Surrogate-model predictions

Calculations on the Cd_Hf-N_O pair in HfO2 (Pca21) with estimated HSE06 yield a pair binding energy at total charge +3 of 3.26 eV.
Calculations on a nearest-neighbor pair of substitutional Ca on the Al sublattice and Br substituting for O in alpha-Al2O3 (R-3c) with surrogate HSE06 yield a binding energy, neutral complex from neutral partners of 7.8 eV.